Predictions of a model fitted to DFT for real and hypothetical materials (not first-principles results).

Q: What does ML-r²SCAN give for triclinic Co3AlGe3Si2 (space group P1)?
A: The bulk modulus is 159 GPa.

Q: What does ML-r2SCAN with hybrid band edges give for an a-Zn0.7Zr0.3O1.11N0.12 gate dielectric on single-layer molybdenum ditelluride (remark: a learned potential made the glass; this method failed a lab check)?
A: The electron barrier is 0.99 eV.